ML estimates for known or invented materials (not first-principles results).

GaNb6C4 (Cmcm) by ML-r²SCAN -> predicted band gap 0.00 eV